Surrogate-model predictions

| compound | method | remark | ideal work of separation [J m-2] |
|---|---|---|---|
| film of BaSnO3 (100) on Y2Si2O7 (110) | ML-estimated r2SCAN+rVV10 | - | 1.58 |
| film of rhombohedral GeTe (11-20) on cubic CdSe (110) | ML-estimated r2SCAN+rVV10 | - | 0.66 |
| Cmcm HfSi2(010) on P2/c InNbO4(110) | ML-estimated r2SCAN+rVV10 | this method failed a lab check: work of separation | 2.4 |
| Cmce LaOS(201) on F-43m GaSb(100) | ML-estimated r2SCAN+rVV10 | - | 0.99 |
| film of δ-NbN (100) on PdHg (111) | ML-estimated r2SCAN+rVV10 | - | 1.76 |
| film of NbTe4 (110) on HfIr3 (110) | ML-estimated r2SCAN+rVV10 | - | 2.42 |
| film of IrO2 (100) on Ti6O (0001) | ML-estimated r2SCAN+rVV10 | - | 7.08 |
| film of NbP (101) on ZrC (100) | ML-estimated r2SCAN+rVV10 | - | 2.19 |
| film of Nb5Ge3 (110) on Pt2Te3 (0001) | ML-estimated r2SCAN+rVV10 | - | 1.86 |
| film of Ti8C5 (01-12) on monoclinic Ga2O3 (100) | ML-estimated r2SCAN+rVV10 | this method failed a lab check: work of separation | 2.47 |
| SrO-ended SrTiO3 (001) covered by Al3Sc (111) | ML-estimated r2SCAN+rVV10 | this method failed a lab check: a work of adhesion's change between two substrates | 0.89 |
| film of YSi (010) on NiSb (10-11) | ML-estimated r2SCAN+rVV10 | - | 3.2 |
| Pm-3n Nb3Au(110) on P63/mmc Ti(0001) | ML-estimated r2SCAN+rVV10 | - | 4.57 |
| film of SrSn (001) on LaRu2 (111) | ML-estimated r2SCAN+rVV10 | - | 1.69 |
| Fd-3m LiGa(111) on P63mc CdS(0001)A | ML-estimated r2SCAN+rVV10 | this method failed a lab check: work of separation | 1.5 |
| film of HfB2 (0001) on Pd2Si (11-21) | ML-estimated r2SCAN+rVV10 | - | 4.31 |
| P6/mmm VB2(10-11) on Fm-3m LiBr(100) | ML-estimated r2SCAN+rVV10 | this method failed a lab check: work of separation | 0.47 |
| film of NdSb (100) on Ti2GaN (10-11) | ML-estimated r2SCAN+rVV10 | - | 1.5 |
| film of NiAl (110) on MoP (10-10) | ML-estimated r2SCAN+rVV10 | - | 2.52 |
| film of Ta (110) on Mo5Si3 (101) | ML-estimated r2SCAN+rVV10 | - | 4.76 |
| P6/mmm TiB2(10-12) on I41/amd Sn(110) | ML-estimated r2SCAN+rVV10 | - | 2.33 |
| film of HoS (100) on Sb2AsS2 (20-1) | ML-estimated r2SCAN+rVV10 | this method failed a lab check: work of separation | 1.07 |
| I41md NbP(001) on Pm-3m SrZrO3(100) | ML-estimated r2SCAN+rVV10 | this method failed a lab check: work of separation | 2.08 |
| Immm Nb3B4(101) on Fm-3m Ag(110) | ML-estimated r2SCAN+rVV10 | - | 2.52 |
| film of Ta2N (0001) on Yb (100) | ML-estimated r2SCAN+rVV10 | - | 2.78 |
| film of HoHg (110) on BaBiO3 (010) | ML-estimated r2SCAN+rVV10 | this method failed a lab check: work of separation | 3.83 |
| Fm-3m Al(100) on P63/mmc Hf3Al3C5(0001) | ML-estimated r2SCAN+rVV10 | - | 2.34 |
| film of PrBr3 (10-10) on Pr2O2Te (103) | ML-estimated r2SCAN+rVV10 | - | 0.39 |
| film of VNi3 (112) on HfB2 (10-11) | ML-estimated r2SCAN+rVV10 | - | 4.84 |
| Fd-3m PrMg2(110) on F-43m CdS(110) | ML-estimated r2SCAN+rVV10 | this method failed a lab check: work of separation | 2 |
| Fm-3m Cs2TeCl6(110) on Cmcm CaPtO3(110) | ML-estimated r2SCAN+rVV10 | - | 0.67 |
| film of LaRh (001) on RuS2 (100) | ML-estimated r2SCAN+rVV10 | this method failed a lab check: work of separation | 2.07 |